None of the values below was calculated or measured; each is a machine-learned estimate of what the named method would yield. Some random noise has been added.

For a system consisting of a single Fe interstitial paired with Y occupying one C site at nearest-neighbour distance in C, the ML-predicted HSE06 complex binding energy (sum of the two neutral formation energies minus that of the neutral pair) is about 6.7 eV.
ML-predicted HSE06 | a defect pair in SiC (P63mc) with interstitial Mn next to a single Ni interstitial | neutral binding energy (referenced to the two isolated neutral defects, positive if pairing is favoured) | 2.3 eV
The value we adopt for the ML-predicted HSE06 cumulative binding energy of a vacant site bordered by one Mg and one Zn in substitutional positions in germanium (remark: all defects neutral) is about 2.8 eV.
The ML-predicted HSE06 prediction for the incremental interstitial binding energy of an extra Na atom between lattice sites trapped by the P3V complex in Ge (Fd-3m) (remark: all defects neutral) is 2.60 eV.
The ML-predicted HSE06 result for the incremental binding energy (separate cluster and interstitial minus the combined complex, all neutral) of the complex formed when an extra O atom between lattice sites joins a single GaV defect in germanium is 2.1 eV.
Going by ML-predicted HSE06, the binding energy (cost of moving the two defects far apart, all species neutral) for a complex of substitutional Ag on the Ge site and C at an interstitial site at nearest-neighbour separation in germanium should be about 1.4 eV.
The short answer is that the ML-predicted HSE06 defect-pair binding energy for the Ge monovacancy directly beside a single Mo atom replacing Ge in rutile GeO2 (remark: all defects neutral) is 3.7 eV.
The ML-predicted r2SCAN+rVV10 value of the impurity-modified work of separation for Al(001) on TiSi2(001) (C49 structure) with C at 1.08 monolayer coverage between them (remark: this method has passed no lab check, and failed one on pairs that react) is about 1.25 J/m2.
Here the binding energy (cost of moving the two defects far apart, all species neutral) for a substitutional Zn atom next to Mn at a site normally held by Ge in Ge (Fd-3m) is given by ML-predicted HSE06 as about 0.1 eV.
At the ML-predicted r2SCAN level, the work of separation for polar orthorhombic hafnia-type ZrO2(100) coated with Rh(001), with 9.7 atoms/nm² of F at the boundary (remark: not checked against measurements) is about 1.2 J/m2.
The ML-predicted HSE06 data give the pair stabilization energy (energy saved by combining two neutral defects into a neutral complex) for a defect pair in monolayer WS2 with an extra C atom on the monolayer next to O at a site normally held by S as 1.6 eV.
Applied to a dopant-vacancy complex of composition ZnV in silicon with one Sc atom in an interstitial position attached, ML-predicted HSE06 gives the interstitial binding energy (relative to the existing neutral cluster and a distant neutral interstitial, positive if bound) as 3.5 eV.
Note on Te substituting for S as a nearest neighbour of an extra Fe atom between lattice sites in zinc-blende ZnS: pair stabilization energy (energy saved by combining two neutral defects into a neutral complex) with ML-predicted HSE06 is about 0.35 eV.
